Estimated by a model fitted to DFT

{"formula": "tetragonal TiGa3(112) deposited on D03 LaMg3(110)", "xc": "estimated r²SCAN+rVV10", "separation work [J/m^2]": 2.09}
{"formula": "hexagonal Cd(10-10) deposited on rutile CoF2(101)", "xc": "estimated r²SCAN+rVV10", "remark": "this method failed a lab check: work of separation", "separation work [J/m^2]": 0.66}
{"formula": "cubic Ir(110) deposited on tetragonal Mo3B2(100)", "xc": "estimated r²SCAN+rVV10", "separation work [J/m^2]": 5.63}
{"formula": "R-3m RbLuO2(0001) on P-4m2 AlInAs2(100) [zincblende (110)]", "xc": "estimated r²SCAN+rVV10", "separation work [J/m^2]": 0.36}
{"formula": "chalcopyrite CuAlTe2(110) deposited on defect chalcopyrite ZnIn2Te4(100)", "xc": "estimated r²SCAN+rVV10", "separation work [J/m^2]": 0.24}
{"formula": "cubic Ca(111) deposited on bcc Nb(110)", "xc": "estimated r²SCAN+rVV10", "separation work [J/m^2]": 1.98}
{"formula": "hexagonal Hf5Ge3(10-10) deposited on rhombohedral RbSmO2(10-14)", "xc": "estimated r²SCAN+rVV10", "remark": "this method failed a lab check: work of separation", "separation work [J/m^2]": 1.55}
{"formula": "fcc Ag(110) deposited on cubic VH2(110)", "xc": "estimated r²SCAN+rVV10", "separation work [J/m^2]": 2.23}
{"formula": "body-centered tetragonal In(001) deposited on C15 HfMo2(100)", "xc": "estimated r²SCAN+rVV10", "separation work [J/m^2]": 3.13}
{"formula": "P4/mmm CuAu(101) on Cmcm YSi(010)", "xc": "estimated r²SCAN+rVV10", "separation work [J/m^2]": 2.69}
{"formula": "SiO2(110) [I-42d] deposited on spinel ZnAl2S4(100)", "xc": "estimated r²SCAN+rVV10", "separation work [J/m^2]": 1.88}
{"formula": "Pm-3m TaIr3(111) on P6422 TaSi2(0001)", "xc": "estimated r²SCAN+rVV10", "separation work [J/m^2]": 5.36}
{"formula": "tetragonal YSi2(001) deposited on hexagonal ZnS(10-10)", "xc": "estimated r²SCAN+rVV10", "remark": "this method failed a lab check: work of separation", "separation work [J/m^2]": 0.77}
{"formula": "cubic Mg2Ge(110) deposited on perovskite YScO3(100)", "xc": "estimated r²SCAN+rVV10", "separation work [J/m^2]": 1.28}
{"formula": "fcc Ag(110) deposited on rhombohedral KHoS2(0001)", "xc": "estimated r²SCAN+rVV10", "remark": "this method failed a lab check: work of separation", "separation work [J/m^2]": 0.32}
{"formula": "hexagonal Sr(10-10) deposited on cubic FeNi3(111)", "xc": "estimated r²SCAN+rVV10", "separation work [J/m^2]": 2.29}
{"formula": "orthorhombic Ni3B(001) deposited on wurtz-stannite Cu2HgSiS4(110)", "xc": "estimated r²SCAN+rVV10", "remark": "this method failed a lab check: work of separation", "separation work [J/m^2]": 2.12}
{"formula": "tetragonal CrO2(101) deposited on trigonal SrMg2As2(10-11)", "xc": "estimated r²SCAN+rVV10", "remark": "this method failed a lab check: work of separation", "separation work [J/m^2]": 1.43}
{"formula": "Pm-3m ScPd3(100) on P63/mmc Zr(0001)", "xc": "estimated r²SCAN+rVV10", "separation work [J/m^2]": 4.59}
{"formula": "cubic BeSe(110) deposited on pyrochlore Lu2Sn2O7(110)", "xc": "estimated r²SCAN+rVV10", "separation work [J/m^2]": 1.19}
{"formula": "tetragonal TaTe4(110) deposited on rock-salt KF(100)", "xc": "estimated r²SCAN+rVV10", "remark": "this method failed a lab check: work of separation", "separation work [J/m^2]": 0.16}
{"formula": "C2/m Ni3Sn4(100) on P63/mmc Co(0001)", "xc": "estimated r²SCAN+rVV10", "separation work [J/m^2]": 2.98}
{"formula": "cubic ZrRu(100) deposited on rhombohedral ScCl3(0001)", "xc": "estimated r²SCAN+rVV10", "remark": "this method failed a lab check: work of separation", "separation work [J/m^2]": 0.85}
{"formula": "Cu3Au(111)/MoSi2(101) (molybdenum disilicide structure) interface", "xc": "estimated r²SCAN+rVV10", "remark": "this method has passed no lab check, and failed one on pairs that react", "ideal work of separation (W_sep) [J/m^2]": 3.15}
{"formula": "cubic TiN(100) deposited on trigonal MgAl2C2(10-11)", "xc": "estimated r²SCAN+rVV10", "remark": "this method failed a lab check: work of separation", "separation work [J/m^2]": 1.02}
{"formula": "monoclinic SrBi2O4(100) deposited on orthorhombic KAuO2(010)", "xc": "estimated r²SCAN+rVV10", "separation work [J/m^2]": 0.21}
{"formula": "I4/mmm Mn3Ga(001) on I4/mmm NbGa3(101)", "xc": "estimated r²SCAN+rVV10", "separation work [J/m^2]": 3.29}
{"formula": "P21/m TiS3(001) on R-3m CdCl2(0001)", "xc": "estimated r²SCAN+rVV10", "separation work [J/m^2]": 0.26}
{"formula": "hexagonal Y5Ge3(10-10) deposited on orthorhombic ZnSb(010)", "xc": "estimated r²SCAN+rVV10", "remark": "this method failed a lab check: work of separation", "separation work [J/m^2]": 2.23}
{"formula": "fcc Cu(111) deposited on cubic LaS(100)", "xc": "estimated r²SCAN+rVV10", "separation work [J/m^2]": 1.72}
{"formula": "fcc Rh(111) deposited on tetragonal V5Si3(110)", "xc": "estimated r²SCAN+rVV10", "separation work [J/m^2]": 5.95}
{"formula": "W(110)/BN(0001) (layered boron nitride structure) interface", "xc": "estimated r²SCAN+rVV10", "remark": "this method failed its lab check", "ideal work of separation (W_sep) [J/m^2]": 0.94}